Output of a DFT surrogate (not first-principles results)

Ag alloyed with O (T = 700 K)
functional: ML-r2SCAN
ΔG_seg (bulk → GB): -0.3 eV

Ta alloyed with Au (T = 450 K)
functional: ML-r2SCAN
ΔG_seg (bulk → GB): -0.6 eV

Cu alloyed with Sr (T = 450 K)
functional: ML-r2SCAN
ΔG_seg (bulk → GB): -2.0 eV

Rh alloyed with S (T = 750 K)
functional: ML-r2SCAN
ΔG_seg (bulk → GB): -1.5 eV

Pt alloyed with F (T = 400 K)
functional: ML-r2SCAN
ΔG_seg (bulk → GB): -0.7 eV

Ir alloyed with O (T = 850 K)
functional: ML-r2SCAN
ΔG_seg (bulk → GB): -1.3 eV

Ni alloyed with Zr (T = 700 K)
functional: ML-r2SCAN
ΔG_seg (bulk → GB): -1.1 eV

Cu alloyed with Sc (T = 550 K)
functional: ML-r2SCAN
ΔG_seg (bulk → GB): -0.8 eV

Au in Ir at 700 K
functional: ML-r2SCAN
ΔG_seg (bulk → GB): -0.7 eV

Rh alloyed with V (T = 750 K)
functional: ML-r2SCAN
ΔG_seg (bulk → GB): -0.1 eV

H solute in hcp Co at 600 K
functional: ML-r2SCAN
ΔG_seg (bulk → GB): -0.2 eV

C in Pd at 600 K
functional: ML-r2SCAN
ΔG_seg (bulk → GB): -0.2 eV

In in Ni at 700 K
functional: ML-r2SCAN
ΔG_seg (bulk → GB): -0.7 eV

Sn in Ta at 600 K
functional: ML-r2SCAN
ΔG_seg (bulk → GB): -0.4 eV

Ir alloyed with Te (T = 600 K)
functional: ML-r2SCAN
ΔG_seg (bulk → GB): -1.3 eV

Al alloyed with H (T = 750 K)
functional: ML-r2SCAN
ΔG_seg (bulk → GB): -0.2 eV

Pt alloyed with Cr (T = 400 K)
functional: ML-r2SCAN
ΔG_seg (bulk → GB): 0.0 eV

Rh in Cu at 450 K
functional: ML-r2SCAN
ΔG_seg (bulk → GB): -0.1 eV

Au alloyed with S (T = 550 K)
functional: ML-r2SCAN
ΔG_seg (bulk → GB): -0.7 eV

Al in Ru at 700 K
functional: ML-r2SCAN
ΔG_seg (bulk → GB): -0.4 eV

Co alloyed with Sc (T = 600 K)
functional: ML-r2SCAN
ΔG_seg (bulk → GB): -0.8 eV

Al alloyed with Cl (T = 550 K)
functional: ML-r2SCAN
ΔG_seg (bulk → GB): -1.4 eV

Ni alloyed with Te (T = 700 K)
functional: ML-r2SCAN
ΔG_seg (bulk → GB): -0.9 eV

Rh alloyed with Tl (T = 450 K)
functional: ML-r2SCAN
ΔG_seg (bulk → GB): -0.8 eV

Pt alloyed with Te (T = 600 K)
functional: ML-r2SCAN
ΔG_seg (bulk → GB): -0.8 eV

Al alloyed with Au (T = 500 K)
functional: ML-r2SCAN
ΔG_seg (bulk → GB): -0.5 eV

Cu alloyed with Sn (T = 450 K)
functional: ML-r2SCAN
ΔG_seg (bulk → GB): -0.6 eV

Na in Ag at 600 K
functional: ML-r2SCAN
ΔG_seg (bulk → GB): -0.3 eV

Ge in Ni at 650 K
functional: ML-r2SCAN
ΔG_seg (bulk → GB): -0.4 eV

Ru alloyed with Tl (T = 750 K)
functional: ML-r2SCAN
ΔG_seg (bulk → GB): -1.0 eV

Ti alloyed with Ta (T = 600 K)
functional: ML-r2SCAN
ΔG_seg (bulk → GB): -0.2 eV

Ni alloyed with La (T = 450 K)
functional: ML-r2SCAN
ΔG_seg (bulk → GB): -2.2 eV